Estimated by a model fitted to DFT

{"compound": "zincite (ZnO)", "system": "nitrogen replacing oxygen neighboring an interstitial potassium atom", "method": "ML-predicted HSE06", "remark": "shallow levels aren't counted", "(0/+1) charge transition level above the VBM [eV]": 0.85}
{"compound": "h-BN", "system": "nitrogen-on-boron antisite neighboring an interstitial lithium atom", "method": "surrogate HSE06", "remark": "shallow levels aren't counted", "(-2/-1) charge transition level above the VBM [eV]": 5.51}
{"compound": "anatase TiO₂", "space_group": "No. 141", "system": "aluminum replacing titanium neighboring selenium replacing oxygen", "method": "ML-HSE06", "remark": "shallow levels aren't counted", "(+1/+3) charge transition level above the VBM [eV]": 1.82}
{"compound": "4H-SiC", "space_group": "P63mc", "system": "As on Si's site next to Br on Si's site", "method": "surrogate HSE06", "remark": "shallow levels aren't counted", "(+1/+2) charge transition level above the VBM [eV]": 1.89}
{"compound": "HfO2", "space_group": "Pca21", "system": "S on O's site next to interstitial Cr", "method": "ML-HSE06", "remark": "shallow levels aren't counted", "(+6/+7) charge transition level above the VBM [eV]": 0.77}
{"compound": "hafnon (HfSiO₄)", "system": "magnesium replacing silicon neighboring rhenium replacing silicon", "method": "surrogate HSE06", "remark": "shallow levels aren't counted", "(+2/+3) charge transition level above the VBM [eV]": 0.55}
{"compound": "α-Al₂O₃", "system": "germanium replacing aluminum neighboring an interstitial lithium atom", "method": "ML-predicted HSE06", "remark": "shallow levels aren't counted", "(-2/-1) charge transition level above the VBM [eV]": 7.14}
{"compound": "monoclinic ZrO₂", "system": "tantalum replacing zirconium neighboring a zirconium self-interstitial", "method": "ML-estimated HSE06", "remark": "shallow levels aren't counted", "(-2/-1) charge transition level above the VBM [eV]": 5.09}
{"compound": "beta-Ga₂O₃", "system": "beryllium replacing gallium neighboring tantalum replacing gallium", "method": "surrogate HSE06", "remark": "shallow levels aren't counted", "(+1/+2) charge transition level above the VBM [eV]": 0.35}
{"compound": "hexagonal La₂O₃", "space_group": "No. 164", "system": "magnesium replacing lanthanum neighboring strontium replacing lanthanum", "method": "estimated HSE06", "remark": "shallow levels aren't counted", "(-2/0) charge transition level above the VBM [eV]": 1.01}
{"compound": "Si₂N₂O", "space_group": "No. 36", "system": "tellurium replacing nitrogen neighboring a missing silicon atom", "method": "ML-predicted HSE06", "remark": "shallow levels aren't counted", "(-1/0) charge transition level above the VBM [eV]": 3.02}
{"compound": "zinc blende AlAs", "space_group": "No. 216", "system": "fluorine replacing arsenic neighboring indium replacing aluminum", "method": "ML-HSE06", "remark": "shallow levels aren't counted", "(+1/+2) charge transition level above the VBM [eV]": 0.81}
{"compound": "bixbyite In₂O₃", "space_group": "No. 206", "system": "lithium replacing indium neighboring sulfur replacing oxygen", "method": "ML-predicted HSE06", "remark": "shallow levels aren't counted", "(+4/+5) charge transition level above the VBM [eV]": 0.81}
{"compound": "ordered Hf₀.₅Zr₀.₅O₂", "space_group": "No. 7", "system": "beryllium replacing hafnium neighboring an interstitial lithium atom, compositionally ordered alloy", "method": "ML-predicted HSE06", "remark": "shallow levels aren't counted", "(-1/+1) charge transition level above the VBM [eV]": 1.12}
{"compound": "low quartz (SiO₂)", "system": "beryllium replacing silicon neighboring lithium replacing silicon", "method": "ML-estimated HSE06", "remark": "shallow levels aren't counted", "(-5/-4) charge transition level above the VBM [eV]": 5.56}
{"compound": "zinc blende Si₀.₅Ge₀.₅", "system": "ruthenium replacing silicon neighboring an interstitial chromium atom, compositionally ordered alloy", "method": "ML-HSE06", "remark": "shallow levels aren't counted", "(+1/+2) charge transition level above the VBM [eV]": 0.14}